According to ML-DFT (r2SCAN), Pt and Tl on each other's sites in Ca4PtTl3 (P4/mmm) (charge: 0) has a ΔE for site exchange of a nearby atom pair of 0.67 eV.

At the ML-DFT (r2SCAN) level, P and S on each other's sites in Sc4PS5 (C2/m, #12) (charge: 0) shows a ΔE for site exchange of a nearby atom pair of 1.12 eV.

According to ML-r²SCAN+rVV10, Cd and Sb on each other's sites in Cd4Sb2O (I4/mmm, #139) (charge: 0) has a ΔE for site exchange of a nearby atom pair of 1.68 eV.

At the ML-DFT (r2SCAN) level, Nb and Pd on each other's sites in NbPd2 (Fddd, #70) (charge: 0) shows a ΔE for site exchange of a nearby atom pair of 1.55 eV.

At the ML-r²SCAN+U level, Cr and La on each other's sites in LaCrO2 (R-3m) (charge: 0) shows a ΔE for site exchange of a nearby atom pair of 4.12 eV.

According to ML-DFT (r2SCAN), Rh and Ga on each other's sites in Rh2GaB (P-3m1, #164) (charge: 0) has a ΔE for site exchange of a nearby atom pair of 2.53 eV.

According to ML-DFT (r2SCAN), S and Mo on each other's sites in ZrMo6S8 (R-3, #148) (charge: 0) has a ΔE for site exchange of a nearby atom pair of 4.58 eV.

At the ML-DFT (r2SCAN) level, Al and Mn on each other's sites in Mn2Al3 (P4132) (charge: 0) shows a ΔE for site exchange of a nearby atom pair of 0.34 eV.

At the ML-DFT (r2SCAN) level, N and V on each other's sites in Zn3TiVN5 (P2_1, #4) (charge: 0) shows a ΔE for site exchange of a nearby atom pair of 7.54 eV.

According to ML-DFT (r2SCAN), La and Si on each other's sites in La4Si4O13 (Pc, #7) (charge: 0) has a ΔE for site exchange of a nearby atom pair of 4.47 eV.

According to ML-r²SCAN+rVV10, Hg and Cu on each other's sites in Hg4CuTe5 (R3m, #160) (charge: 0) has a ΔE for site exchange of a nearby atom pair of -0.04 eV.

According to ML-DFT (r2SCAN), Hf and Y on each other's sites in YHf2Ru (P4/mmm) (charge: 0) has a ΔE for site exchange of a nearby atom pair of 0.46 eV.

At the ML-DFT (r2SCAN) level, Cu and S on each other's sites in Cu2SiS3 (Fdd2, #43) (charge: 0) shows a ΔE for site exchange of a nearby atom pair of 3.03 eV.

At the ML-DFT (r2SCAN) level, Zn and Pd on each other's sites in Zn14PPd5Pt2 (P-6, #174) (charge: 0) shows a ΔE for site exchange of a nearby atom pair of 0.19 eV.

According to ML-DFT (r2SCAN), Au and Ga on each other's sites in AuGaS2 (I-42d) (charge: 0) has a ΔE for site exchange of a nearby atom pair of 1.23 eV.

According to ML-DFT (r2SCAN), C and Zr on each other's sites in Zr2Cr4Ga3C3 (C2/c, #15) (charge: 0) has a ΔE for site exchange of a nearby atom pair of 6.98 eV.

According to ML-DFT (r2SCAN), P and Rh on each other's sites in Co2P6Rh (P-1, #2) (charge: 0) has a ΔE for site exchange of a nearby atom pair of 3.08 eV.

At the ML-DFT (r2SCAN) level, Ca and Ni on each other's sites in CaNi3B2 (P6_422, #181) (charge: 0) shows a ΔE for site exchange of a nearby atom pair of 4.20 eV.

According to ML-r²SCAN+rVV10, Sb and S on each other's sites in SbS (P-3m1, #164) (charge: 0) has a ΔE for site exchange of a nearby atom pair of 0.48 eV.

According to ML-r²SCAN+rVV10, Y and La on each other's sites in La5Y3Sb8 (R-3m, #166) (charge: 0) has a ΔE for site exchange of a nearby atom pair of 0.04 eV.

According to ML-r²SCAN+rVV10, Sb and Te on each other's sites in Ho8Sb6Te8Se6O3 (Cm, #8) (charge: 0) has a ΔE for site exchange of a nearby atom pair of 0.54 eV.

At the ML-DFT (r2SCAN) level, Rh and Sc on each other's sites in Hf2ScRh3C5 (P6_3/mmc, #194) (charge: 0) shows a ΔE for site exchange of a nearby atom pair of 3.01 eV.

According to ML-DFT (r2SCAN), Co and Sc on each other's sites in ScCoGe3 (Cmmm, #65) (charge: 0) has a ΔE for site exchange of a nearby atom pair of 3.00 eV.

At the ML-r²SCAN+U level, Si and V on each other's sites in La2VSi2O8 (P4bm, #100) (charge: 0) shows a ΔE for site exchange of a nearby atom pair of 2.89 eV.